Values estimated by a neural network for known or invented materials (not simulated directly).

1. Mn2CrNpO6 (manganese chromium neptunium oxide) (R3): ML-hybrid DFT (HSE06) modulus of elasticity in shear 68 GPa